Output of a DFT surrogate for materials that may not exist

According to ML-r2SCAN, orthorhombic CuSrO2 (Cmme) has an energy offset of the next same-spin conduction band of 0.3 eV. At the ML-r2SCAN+U level, monoclinic Mn2(TeO4)3 (P21/c) shows an energy offset of the next same-spin conduction band of 0.1 eV. According to ML-r2SCAN, orthorhombic Ra8CuAg7F32 (Pmn21) has an energy offset of the next same-spin conduction band of 0.0 eV. At the ML-r2SCAN+U level, rhombohedral FrRa2Co2F9 (R3m) shows an energy offset of the next same-spin conduction band of 0.1 eV. According to ML-r2SCAN, Rb4Mn4At3IO24 (Cm) has an energy offset of the next same-spin conduction band of 0.2 eV. According to ML-r2SCAN+U, triclinic MgCo2(PS4)2F2 (P-1) has an energy offset of the next same-spin conduction band of 0.1 eV. At the ML-r2SCAN+U level, triclinic MnUF6 (P-1) shows an energy offset of the next same-spin conduction band of 0.1 eV. According to ML-r2SCAN+U, hexagonal Sr5Cr3O12Cl (P63) has an energy offset of the next same-spin conduction band of 0.0 eV. At the ML-r2SCAN+U level, rhombohedral BiFeLu2O6 (R3) shows an energy offset of the next same-spin conduction band of 0.0 eV. According to ML-r2SCAN, monoclinic La2Ni2O5 (C2/m) has an energy offset of the next same-spin conduction band of 0.3 eV. According to ML-r2SCAN, monoclinic La2Tl4Ni6O15 (C2/c) has an energy offset of the next same-spin conduction band of 0.7 eV. According to ML-r2SCAN, monoclinic Tl3Na2MoO6 (Cm) has an energy offset of the next same-spin conduction band of 0.3 eV.